Surrogate-model predictions for known or invented materials (not simulated directly).

Ba3Mg7Ge4(10-10) surface (P-3m1, no. 164) by ML-r²SCAN -> WF 2.34 eV
Ga2SiGeMoPd3 (P-42m, no. 111) by ML-r²SCAN -> shear modulus μ 46.0 GPa
a-(Al0.79La0.21)2O3 by ML-r2SCAN+rVV10 (remark: a learned potential made the glass) -> E_form -3.36 eV per atom
AgGdTe2(0001) surface (R-3m, no. 166), from the bulk band edges by ML-r2SCAN+rVV10 -> IP 4.53 eV
CrO2(101) (P42/mnm) grown on MgAl2C2(0001) (P-3m1) by ML-r2SCAN+rVV10 (remark: this method failed a lab check) -> work of separation per unit area 2.47 J/m²
Na4VBr6F (Cm) by ML-r2SCAN+U+rVV10 -> predicted E_gap 1.52 eV
lithium neodymium tetraphosphate (LiNdP4O12) (C2/c, no. 15), (111) surface plane, from the bulk band edges by ML-HSE (remark: 4f levels left out) -> IP 9.27 eV
CuInZrS3 (P21/m, no. 11) by ML-r²SCAN (remark: without LO-TO splitting) -> highest optical phonon frequency at Γ 327 cm-1
Na2AuSbS4 (P21/c) by ML-HSE -> predicted E_gap 2.54 eV
CuGePSe (R3m) by ML-r2SCAN+rVV10 -> Drude plasma energy ħΩ_p 1.22 eV
LiTh3B6PtN5 (P4mm, no. 99) by ML-r²SCAN (remark: without LO-TO splitting) -> highest optical phonon frequency at Γ 1302 cm-1
amorphous In53Ge28Zn14Sn5 oxide by ML-r2SCAN+rVV10 (remark: a learned potential made the glass) -> density 6.06 g/cm^3